Surrogate-model predictions

## Y5Ge3 (10-10) grown on Fe3Al2Si4 (001)
estimated r2SCAN+rVV10 results
work of separation W_sep: 3.04 J/m²

## VNi3 (001) grown on PdGe (011)
estimated r2SCAN+rVV10 results
work of separation W_sep: 3.26 J/m²

## Cr3C2 (001) grown on Cu2O (110)
estimated r2SCAN+rVV10 results
remark: this method failed a lab check: work of separation
work of separation W_sep: 2.72 J/m²

## CuAu (101) grown on ZnF2 (110)
estimated r2SCAN+rVV10 results
remark: this method failed a lab check: work of separation
work of separation W_sep: 0.63 J/m²

## Pm-3m YbIn(100) on Fd-3m LaNi2(100)
estimated r2SCAN+rVV10 results
work of separation W_sep: 2.74 J/m²

## C2/m TaSb2(10-1) on Cmcm CaPtO3(010)
estimated r2SCAN+rVV10 results
remark: this method failed a lab check: work of separation
work of separation W_sep: 1.04 J/m²

## Li3N (10-10) grown on MgSc2S4 (110)
estimated r2SCAN+rVV10 results
work of separation W_sep: 1.4 J/m²

## Bi2Ru2O7 (100) grown on HfN (100)
estimated r2SCAN+rVV10 results
work of separation W_sep: 2.87 J/m²

## Ba3P2O8 (0001) grown on SiGe (110)
estimated r2SCAN+rVV10 results
work of separation W_sep: 0.32 J/m²

## Pm-3m CoGa(110) on Cmce BaB2Se6(001)
estimated r2SCAN+rVV10 results
remark: this method failed a lab check: work of separation
work of separation W_sep: 0.91 J/m²

## Fm-3m Pb(100) on Pbcn Mo2C(101)
estimated r2SCAN+rVV10 results
work of separation W_sep: 2.26 J/m²

## MoC (11-20) grown on Pt2Ge (11-21)
estimated r2SCAN+rVV10 results
work of separation W_sep: 3.6 J/m²

## NbIr3 (111) grown on MoC (10-10)
estimated r2SCAN+rVV10 results
work of separation W_sep: 5.18 J/m²

## MgCu2 (111) grown on Ni2In3 (01-11)
estimated r2SCAN+rVV10 results
work of separation W_sep: 2.38 J/m²

## YNi2 (111) grown on Ta3B2 (110)
estimated r2SCAN+rVV10 results
work of separation W_sep: 3.95 J/m²

## WO3 (001) grown on Ag2BaS2 (0001)
estimated r2SCAN+rVV10 results
work of separation W_sep: 0.27 J/m²

## Cu3Sn (001) grown on Co2B (110)
estimated r2SCAN+rVV10 results
work of separation W_sep: 3.37 J/m²

## Pm-3m HfRu(110) on R-3m Sb(0001)
estimated r2SCAN+rVV10 results
work of separation W_sep: 1.89 J/m²

## BaSnO3 (110) grown on GaAs (110)
estimated r2SCAN+rVV10 results
work of separation W_sep: 1.44 J/m²

## Ti3AlN (110) grown on ScPt3 (100)
estimated r2SCAN+rVV10 results
work of separation W_sep: 5.07 J/m²

## 4H SiC (11-20) grown on ferroelectric orthorhombic ZrO2 (100)
estimated r2SCAN+rVV10 results
work of separation W_sep: 3.63 J/m²

## HfSiO4 (101) grown on BeSe (110)
estimated r2SCAN+rVV10 results
work of separation W_sep: 1.06 J/m²

## CuPN2 (100) grown on Bi4Te3 (10-14)
estimated r2SCAN+rVV10 results
work of separation W_sep: 1.35 J/m²

## LaPb3 (110) grown on Zr2Si (211)
estimated r2SCAN+rVV10 results
work of separation W_sep: 2.03 J/m²

## I4/mmm TiGa3(112) on R-3c CaCO3(10-14)
estimated r2SCAN+rVV10 results
remark: this method failed a lab check: work of separation
work of separation W_sep: 0.66 J/m²

## DyH2 (111) grown on MgPSe3 (0001)
estimated r2SCAN+rVV10 results
remark: this method failed a lab check: work of separation
work of separation W_sep: 1.15 J/m²

## Ti5Si3 (10-11) grown on LiI (111)
estimated r2SCAN+rVV10 results
remark: this method failed a lab check: work of separation
work of separation W_sep: 0.92 J/m²

## Mo3Al2C (110) grown on Ni (110)
estimated r2SCAN+rVV10 results
work of separation W_sep: 4.53 J/m²

## K2Se (111) grown on SnS2 (0001)
estimated r2SCAN+rVV10 results
work of separation W_sep: 0.27 J/m²

## SrZnO2 (100) grown on Ca3SiO (110)
estimated r2SCAN+rVV10 results
work of separation W_sep: 1.69 J/m²

## ThNiSn (110) grown on Ag2MoO4 (110)
estimated r2SCAN+rVV10 results
work of separation W_sep: 2.36 J/m²

## SrSn (001) grown on BeO2H2 (001)
estimated r2SCAN+rVV10 results
remark: this method failed a lab check: work of separation
work of separation W_sep: 0.48 J/m²